Estimates for ideal, clean interfaces

With surrogate r2SCAN+rVV10, we obtain for cubic V$_3$Ge(100) on tetragonal MnF$_2$(110) (remark: this method failed a lab check: work of separation) an ideal work of separation (W$_{sep}$) of 1.79 J m⁻².
Calculations on cubic CoSi(110) on rhombohedral perovskite CsGeI$_3$(11-20) with surrogate r2SCAN+rVV10 (remark: this method failed a lab check: work of separation) yield an ideal work of separation (W$_{sep}$) of 0.41 J m⁻².
Calculations on I4/mcm V5Si3(100) on P4/mmm PdHg(101) with surrogate r2SCAN+rVV10 yield an ideal work of separation (W$_{sep}$) of 3.03 J m⁻².
Calculations on trigonal SiO$_2$(01-11) on B1 KF(100) with surrogate r2SCAN+rVV10 yield an ideal work of separation (W$_{sep}$) of 0.41 J m⁻².